Neural-network predictions for materials that may not exist.

Calculations on the junction between Al0.9375In0.0625P and Al0.625In0.375As (substrate: InAs(110)) with ML-HSE06 with spin–orbit coupling (remark: this method failed a lab check) yield a CBO (In0.375Al0.625As relative to In0.0625Al0.9375P) of 0.13 eV. With ML-r²SCAN, we obtain for MgSnHg2Bi2P8 (space group No. 7) a ΔEf of -0.10 eV per atom. Calculations on magnesium nickel sulfide (MgNi2S) (space group No. 225) with ML-r2SCAN+rVV10 yield a ΔEf of -0.31 eV per atom. With an ML model of a dielectric-dependent hybrid with spin–orbit coupling, we obtain for β-Al1.5Ga0.5O3/β-Al0.5In0.25Ga1.25O3 on β-Al1.25In0.5Ga0.25O3(010) (remark: this method failed a lab check) a CBO (β-Al0.5In0.25Ga1.25O3 relative to β-Al1.5Ga0.5O3) of -1.21 eV. With ML-r2SCAN+U, we obtain for Zn2MnSiO6 (space group No. 4) a G of 74 GPa. With ML-r2SCAN+rVV10, we obtain for InGa5S8 (space group Cc) an electron band mass of 0.88 m_0. With ML-r2SCAN+rVV10, we obtain for a ZrS(001)/Ru(10-11) stack (remark: this method failed a lab check) a W_sep of 2.78 J m⁻². Calculations on Sr2Sb2Te7 (space group No. 2) with ML-r²SCAN yield a ΔEf of -0.74 eV per atom. With ML-r²SCAN, we obtain for dilute-limit Bi incorporation in indium (space group No. 194) a ΔH_sol (elemental solute reference) of 0.37 eV. With ML-r²SCAN, we obtain for Ni2B on N-terminated diamond(110) a specific interfacial energy of 5.07 J m⁻². With ML-r2SCAN+rVV10 with HSE06 band edges, we obtain for cubic ZnS(110)/Ca4Bi2O(001) a VBO (ZnS relative to Ca4Bi2O) of -2.59 eV. Calculations on the Rh(001)/Y2O3(110) interface with ML-r2SCAN+rVV10 with HSE06 band edges yield a Schottky barrier to the conduction band of 2.64 eV. Calculations on vanadium monosulfide (space group No. 109) with ML-HSE06 yield a predicted bandgap of 0.93 eV. Calculations on the (20-21) surface of N2SnAl3 (space group P63/mmc) with ML-r²SCAN yield a surface energy of 1.21 J m⁻². With ML-r2SCAN+rVV10 with HSE06 band edges, we obtain for interstitial S in Ca4TeS3 (space group P21/m) (in the growth that favours it most) (remark: further charges may be stable) a defect formation enthalpy with the Fermi energy at midgap of 1.91 eV. Calculations on amorphous Si70Y16Al14 oxynitride with 50% N with ML-r2SCAN with HSE06's shift (remark: a learned potential made the glass; this method failed a lab check) yield a predicted Tauc gap of 4.75 eV. Calculations on a-Si0.85La0.15Ox with ML-r²SCAN (remark: a learned potential made the glass) yield a form. energy of -3.03 eV per atom. With ML-r2SCAN with HSE06 band edges, we obtain for Ca on As's site in Ca3AsN (space group Pnma) (in the growth that favours it most) (remark: further charges may be stable) a defect formation enthalpy with the Fermi energy at midgap of 2.70 eV. Calculations on strontium scandium fluoride (SrScF5) (space group No. 15) with ML-G0W0 with spin-orbit coupling yield a predicted bandgap of 11.19 eV. Calculations on mercury sodium scandium sulfide (HgNaScS3) (space group No. 2) with ML-r²SCAN yield a G of 20.2 GPa. Calculations on the junction between Ge0.90625Si0.09375 and AlAs (substrate: In0.1875Al0.8125As0.8125Sb0.1875(001)) with ML-HSE06 with spin–orbit coupling (remark: this method failed a lab check) yield a VBO (Si0.09375Ge0.90625 relative to AlAs) of 1.13 eV. Calculations on the (110) facet of Al-Ta-In compound Al3TaIn2 (space group No. 123) with ML-r²SCAN yield an OH adsorption energy using the regularized-restored SCAN (r²SCAN) functional of -1.32 eV. With ML-r²SCAN, we obtain for potassium calcium copper fluoride (KCaCu2F7) (space group No. 147) an effective mass of holes of 28.1 m_0. Calculations on francium holmium tungsten oxide (FrHoW2O8) (space group No. 126) with ML-r²SCAN yield an effective mass of holes of 3.3 m_0. With ML-r²SCAN, we obtain for barium iridium oxide (Ba2Ir3O8) (space group No. 166) a ΔEf of -1.52 eV per atom. With ML-r2SCAN+rVV10, we obtain for a Ca(110)/CuAl2(110) stack, coincidence cell 4 (remark: this method failed a lab check) a W_sep of 1.93 J m⁻². With ML-r2SCAN+rVV10, we obtain for C10H16CuTeN4S2 (space group C2/c) an electron band mass of 20.1 m_0. With ML-LDA, we obtain for Ti8In4BN3 (space group No. 164) a G of 95 GPa. With ML-r²SCAN, we obtain for RbYZrO4 (space group Pmc21) a ΔEf of -3.35 eV per atom. With ML-HSE06 with spin–orbit coupling, we obtain for the junction between Cd0.9375Mg0.0625S0.5625Te0.4375 and GaP0.5As0.5 (substrate: InAs(110)) (remark: this method failed a lab check) a CBO (GaAs0.5P0.5 relative to Cd0.9375Mg0.0625S0.5625Te0.4375) of -0.32 eV. With ML-r2SCAN+rVV10, we obtain for the (110) facet of cesium lithium plutonium sulfide (CsLiPu2S4) (space group No. 63) an ionization potential (IP) of 3.29 eV. Calculations on HfGe2/diamond(111) with ML-r2SCAN with HSE06 band edges (remark: this method failed a lab check) yield a Schottky barrier to the conduction band of 3.95 eV.